Estimates, from a fitted model

Columns: ML-estimated volume per atom [Å³]; ML-estimated compression modulus [gigapascals]
K2SiW3I6O27 15.14, 38
Br0.75BI2.25 36.9, 7.5
Rh4O7 10.35, 260
Ga6H10N 12.96, 20
La2S3O9 14.40, 47
Mn0.95Sn0.05 12.82, 120
NaCa2EuF7 (No. 227) 14.61, 67
SrDy2CoO5 13.16, 140
Sr2YIrS6 22.1, 69
Te(SeO3)2 (No. 14) 14.99, 33
ordered Ba0.5Ca0.5Bi (No. 139) 36.7, 32
Sm2Mn6Ge3 17.24, 80
Al3As2H14O15F3 8.79, 46
Ca3GaSb3 29.4, 41
TmSnPt 20.9, 120
KBa3Sr4V7Cu3O28 14.81, 68
Cu2SiP4O14 (No. 15) 12.01, 54
LuTi4O8 10.98, 180
Gd2SnPd2 22.0, 90
CuTeHCO5 11.85, 34
LuSi2Ni2 14.48, 150
NdGa9Mo3H7Br11 21.7, 21
K2MnCu4Se4 (No. 72) 21.5, 39
Pr2SnSi2 24.0, 70
CdAsH9C3O7 9.98, 20
Mg2LaSbO6 12.02, 140
Ba8Zr3Hg3Se18 29.6, 41
KTiS2 20.9, 58
Al4CdSe7 25.0, 42
V2W2O9 11.51, 140
YBaCo3.45Fe0.55O7 13.41, 120
GeH12N2O4F6 8.51, 23